Estimated by a model fitted to DFT

| formula | method | work of separation [J m⁻²] |
|---|---|---|
| orthorhombic CuTe (001) with a tetragonal Nb4O5 (201) overlayer | ML-predicted r2SCAN+rVV10 | 0.86 |
| tetragonal Zr2Ni (101) with a rhombohedral Ti2O3 (11-20) overlayer | ML-predicted r2SCAN+rVV10 | 2.63 |